| Crystal | Space group | Theory | Onset of direct absorption at 10 per μm [eV] |
|---|---|---|---|
| Pm3Ta3HBr25N2 | P-1 | ML-r2SCAN+rVV10 shifted to the HSE06 gap | 3.3 |
| monoclinic K2ReI2At4 | C2/m, #12 | ML-r2SCAN+rVV10 shifted to the HSE06 gap | 2.4 |
| monoclinic ZnSi5Sn9O20 | C2/m, #12 | ML-r2SCAN+rVV10 shifted to the HSE06 gap | 3.4 |
| rhombohedral RbNaIn2Br8 (rubidium sodium indium bromide) | R-3, #148 | ML-r2SCAN+rVV10 shifted to the HSE06 gap | 4.6 |
| orthorhombic K2AgAlAs2 (potassium silver aluminum arsenide) | Ibam, #72 | ML-r2SCAN shifted to the HSE06 gap | 2.5 |
| cubic BaCeF6 (barium cerium fluoride) | Fm-3m, #225 | ML-r2SCAN shifted to the HSE06 gap | 6.4 |
| hexagonal Tb2OSeF2 | P6_3/m, #176 | ML-r2SCAN shifted to the HSE06 gap | 4.5 |
| KPbTaS4 | Imma | ML-r2SCAN+rVV10 shifted to the HSE06 gap | 2.3 |
| monoclinic Sr2ZnF6 (strontium zinc fluoride) | P2_1/c, #14 | ML-r2SCAN shifted to the HSE06 gap | 9.5 |
| monoclinic BaAgAuSnS4 | C2, #5 | ML-r2SCAN+rVV10 shifted to the HSE06 gap | 3.0 |
| monoclinic Rb3Mo2O8H | C2/m, #12 | ML-r2SCAN shifted to the HSE06 gap | 6.0 |
| rhombohedral Bi6TeO12 | R-3, #148 | ML-r2SCAN shifted to the HSE06 gap | 4.0 |
| monoclinic rubidium hexabromotellurate(IV) | Pm, #6 | ML-r2SCAN shifted to the HSE06 gap + spin-orbit coupling | 2.7 |
| monoclinic Sr4Ru2Br9Cl3 | P2_1/c, #14 | ML-r2SCAN+U+rVV10 shifted to the HSE06 gap | 4.1 |
| triclinic LiBi3O2(NbO4)2 | P1, #1 | ML-r2SCAN shifted to the HSE06 gap | 4.7 |
| monoclinic RbTlTiO3 (rubidium thallium titanium oxide) | P2_1/m, #11 | ML-r2SCAN shifted to the HSE06 gap | 4.2 |
| monoclinic K2NaPaS4 (potassium sodium protactinium sulfide) | P2/m, #10 | ML-r2SCAN+rVV10 shifted to the HSE06 gap | 3.3 |
| monoclinic Mg3S4F2 | P2_1, #4 | ML-r2SCAN+U shifted to the HSE06 gap | 4.3 |
| Sr6GaCoRh2O12 | P-1 | ML-r2SCAN+U shifted to the HSE06 gap | 2.2 |
| monoclinic MgMn2SnTe4 (magnesium manganese tin telluride) | P2/m, #10 | ML-r2SCAN+rVV10 shifted to the HSE06 gap | 1.8 |
| rhombohedral CsNdS2 (cesium neodymium sulfide) | R-3m, #166 | ML-r2SCAN+rVV10 shifted to the HSE06 gap | 3.7 |
| monoclinic SrLi4CdP4O14 | P2_1/c, #14 | ML-r2SCAN shifted to the HSE06 gap | 7.8 |
| tetragonal Na6YCo4Au2O14 | I4_1md, #109 | ML-r2SCAN shifted to the HSE06 gap | 2.4 |
| BaScAgTeSe2 | Cmcm | ML-r2SCAN+rVV10 shifted to the HSE06 gap | 2.6 |